Estimated by a model fitted to DFT

According to ML-estimated r2SCAN+rVV10, a MoGe₂ (101)/Ho₂O₃ (100) stack (remark: this method failed a lab check: work of separation) has a work of separation per unit area of 1.35 J m-2.
According to ML-estimated r2SCAN+rVV10, a monoclinic BiVO₄ (010)/K₂SnCl₆ (100) stack has a work of separation per unit area of 0.3 J m-2.
At the ML-estimated r2SCAN+rVV10 level, Cmc21 BaMgF4(010) on P63mc InN(11-20) shows a work of separation per unit area of 0.5 J m-2.
According to ML-estimated r2SCAN+rVV10, Pb (111)/LaOBr (001) (remark: this method failed a lab check: a work of adhesion's change between two substrates) has an interface separation energy of 0.29 J m-2.
At the ML-estimated r2SCAN+rVV10 level, a HoS (100)/Ru₅Si₃ (110) stack shows a work of separation per unit area of 2.65 J m-2.
According to ML-estimated r2SCAN+rVV10, Ga (010)/ZrSiO₄ (101) (remark: this method failed a lab check: a work of adhesion's change between two substrates) has an interface separation energy of 1.15 J m-2.
At the ML-estimated r2SCAN+rVV10 level, a MoSi₂ (110)/LaRh₂ (111) stack shows a work of separation per unit area of 3.12 J m-2.
At the ML-estimated r2SCAN+rVV10 level, Fm-3m NiO(100) on P2/c GdTaO4(001) shows a work of separation per unit area of 1.02 J m-2.
At the ML-estimated r2SCAN+rVV10 level, Pnma IrGe(011) on P-3m1 MgI2(0001) (remark: this method failed a lab check: work of separation) shows a work of separation per unit area of 0.36 J m-2.
At the ML-estimated r2SCAN+rVV10 level, a V₆Si₅ (010)/Hf₃Ge₂ (110) stack shows a work of separation per unit area of 4.07 J m-2.
According to ML-estimated r2SCAN+rVV10, a LaH₂ (111)/WB₂ (0001) stack has a work of separation per unit area of 2.82 J m-2.
At the ML-estimated r2SCAN+rVV10 level, a Pt₂Te₃ (0001)/HfRu (111) stack shows a work of separation per unit area of 2.24 J m-2.